Properties predicted by machine learning for possibly hypothetical materials.

Fe(110) on Li$_{3}$PO$_{4}$(010) (lithiophosphate type) by ML-r²SCAN+rVV10 (remark: this method failed a lab check) -> work of separation 0.74 J/m²
Ca(001) on Ta-ended Ta$_{2}$N(10−11) (ε-Fe2N type) by ML-r²SCAN+rVV10 (remark: this method failed a lab check) -> work of separation 2.34 J/m²
Ru(0001) on NaTaO$_{3}$(001) (orthorhombic perovskite type) by ML-r²SCAN+rVV10 (remark: this method failed a lab check) -> work of separation 1.33 J/m²
Au(111) on C-ended W$_{2}$C(110) (ζ-Fe2N type) by ML-r²SCAN+rVV10 (remark: this method failed a lab check) -> work of separation 2.20 J/m²
CuZn(110) on Mo-ended Mo3Si(001) (A15 structure) by ML-r²SCAN+rVV10 (remark: this method failed a lab check) -> work of separation 3.20 J/m²
Ru(0001) on NaTaO3(120) (orthorhombic perovskite structure) by ML-r²SCAN+rVV10 (remark: this method failed a lab check) -> work of separation 1.16 J/m²
Pb(111) on NaF(110) (rock salt type) by ML-r²SCAN+rVV10 (remark: this method failed a lab check) -> work of separation 0.34 J/m²
Rh(111) on GaPO4(01−12) (berlinite structure) by ML-r²SCAN+rVV10 (remark: this method failed a lab check) -> work of separation 1.13 J/m²
CuZn(110) on NiSi$_{2}$(111) (fluorite type) by ML-r²SCAN+rVV10 (remark: this method failed a lab check) -> work of separation 2.32 J/m²
Au(111) on NaF(001) (rock salt type) by ML-r²SCAN+rVV10 (remark: this method failed a lab check) -> work of separation 0.40 J/m²
TiAl(101) on CdF$_{2}$(110) (fluorite type) by ML-r²SCAN+rVV10 (remark: this method failed a lab check) -> work of separation 2.16 J/m²
Ni(001) on PtSi(011) (MnP type) by ML-r²SCAN+rVV10 (remark: this method failed a lab check) -> work of separation 3.62 J/m²
Pb(001) on B-ended MoB$_{2}$(0001) (rhombohedral MoB$_{2}$ type) by ML-r²SCAN+rVV10 (remark: this method failed a lab check) -> work of separation 1.42 J/m²
Os(0001) on RuB$_{2}$(210) (ruthenium diboride type) by ML-r²SCAN+rVV10 (remark: this method failed a lab check) -> work of separation 4.20 J/m²
TiN(001) on Ca-ended CaSnO$_{3}$(010) (orthorhombic perovskite type) by ML-r²SCAN+rVV10 (remark: this method failed a lab check) -> work of separation 1.04 J/m²
Ga(010) on SrF2(110) (fluorite structure) by ML-r²SCAN+rVV10 (remark: this method failed a lab check) -> work of separation 0.36 J/m²
Sr(001) on SrF2(111) (fluorite structure) by ML-r²SCAN+rVV10 (remark: this method failed a lab check) -> work of separation 0.41 J/m²
Pd(111) on ZnTiO$_{3}$(10−14) (ilmenite type) by ML-r²SCAN+rVV10 (remark: this method failed a lab check) -> work of separation 1.24 J/m²
Mg(0001) on PtSi(011) (MnP structure) by ML-r²SCAN+rVV10 (remark: this method failed a lab check) -> work of separation 2.00 J/m²
Pd(111) on Ta-ended Ta$_{2}$N(10−11) (ε-Fe2N type) by ML-r²SCAN+rVV10 (remark: this method failed a lab check) -> work of separation 5.29 J/m²
Sb(0001) on SnO2-ended BaSnO$_{3}$(001) (cubic perovskite type) by ML-r²SCAN+rVV10 (remark: this method failed a lab check) -> work of separation 0.65 J/m²
Tl(0001) on MgSiN2(100) (β-NaFeO2 structure) by ML-r²SCAN+rVV10 (remark: this method failed a lab check) -> work of separation 0.96 J/m²
AgMg(110) on Sn-ended SrSnO$_{3}$(010) (orthorhombic perovskite type) by ML-r²SCAN+rVV10 (remark: this method failed a lab check) -> work of separation 1.97 J/m²
Al$_{3}$Sc(111) on KBr(001) (rock salt type) by ML-r²SCAN+rVV10 (remark: this method failed a lab check) -> work of separation 0.33 J/m²